Machine-learning estimates, not calculations

P63/mmc Cr2AlC(0001) on P-3m1 HfS2(0001) by ML-r2SCAN+rVV10 (remark: this method failed a lab check: work of separation) => work per unit area to separate the interface into two free surfaces 1.69 J/m²